# Properties predicted by machine learning for materials that may not exist (not first-principles results)

Within ML-r2SCAN+U shifted to the HSE06 gap, Ga2Cr3Y2Nd3O15 [Aea2, orthorhombic] is found to have an optical absorption edge at 1 μm⁻¹ (direct transitions only) of 4.53 eV. Within ML-r2SCAN meta-GGA, AlGa2Pd4 [P-1, triclinic] is found to have a smallest eigenvalue of the unscreened plasma frequency tensor of 4.65 eV.